Estimated by a model fitted to DFT

## CuAl(11-2) [C2/m] on an iridium(111) [Fm-3m] substrate
surrogate r2SCAN+rVV10 results
ideal work of separation: 4.46 J m-2

## silver thiophosphate (010) [Pmn2<sub>1</sub>] on a tellurium dioxide (110) [P4<sub>1</sub>2<sub>1</sub>2] substrate
surrogate r2SCAN+rVV10 results
ideal work of separation: 0.43 J m-2

## P4/nmm BiOF(001) on I41/a SrZnF4(101)
surrogate r2SCAN+rVV10 results
ideal work of separation: 0.68 J m-2

## HoRh(111) [Pm-3m] on a barium hexafluoronickelate(IV) (11-20) [R-3m] substrate
surrogate r2SCAN+rVV10 results
remark: this method failed a lab check: work of separation
ideal work of separation: 4.66 J m-2

## Pm-3m YZn(100) on Fd-3m Si(100)
surrogate r2SCAN+rVV10 results
remark: this method failed a lab check: work of separation
ideal work of separation: 2.83 J m-2

## Cu<sub>2</sub>SnTe<sub>3</sub>(121) [Imm2] on a BaPd(010) [Cmcm] substrate
surrogate r2SCAN+rVV10 results
ideal work of separation: 1.56 J m-2

## hafnium dihydride (101) [I4/mmm] on a TmTl(110) [Pm-3m] substrate
surrogate r2SCAN+rVV10 results
ideal work of separation: 1.94 J m-2

## Sr<sub>2</sub>PdO<sub>3</sub>(001) [Immm] on a RuGe(100) [P2<sub>1</sub>3] substrate
surrogate r2SCAN+rVV10 results
ideal work of separation: 0.87 J m-2